{"compound": "α-FeSi2 deposited on ZnSe (110)", "method": "ML-r2SCAN", "specific interface energy γ_i [J/m^2]": 1.90}